Estimates, from a fitted model

ML-estimated thermal conductivity κ [W/(cm K)]
aluminum indium arsenide (Al0.4In0.6As): 0.059
LiNi2S2: 0.13
cadmium copper tin sulfide (CdCuSnS3): 0.011
Y4Ag0.948Pd0.5Mg0.5: 0.019
barium palladium oxide (BaPd3O4): 0.053
Sr2OF2: 0.039
N2H12CuI4S2: 0.009
BaGa2GeSe0.12S5.88: 0.009
HgBiSC2: 0.017
Fe3AgIBr6: 0.009
gadolinium lead iron oxide (Gd2.99Pb0.01Fe5O12): 0.046
TlS5Ag9: 0.0022
cobalt iron sulfide (Co8.4Fe0.6S8): 0.073
P4S2Se: 0.021
triclinic sodium aluminum iridium oxide (NaAlIr3O8) (P-1): 0.064
scandium iodide (ScI3): 0.012